The (110) surface plane of La2RuIr in P4/mmm, no. 123 was studied in ML-r2SCAN meta-GGA, where its E_vac − EF equals 2.9 eV.
The (110) surface plane of CaAuZnAl2 in Imm2, no. 44 was studied in ML-r2SCAN meta-GGA, where its E_vac − EF equals 3.6 eV.
The (0001) surface plane of Ni3W2Au3 in P-3, no. 147 was studied in ML-r2SCAN meta-GGA, where its E_vac − EF equals 4.7 eV.
The (20-1) surface plane of BiTa2Se6 in C2/m, no. 12 was studied in ML-r²SCAN+D4, where its E_vac − EF equals 4.9 eV.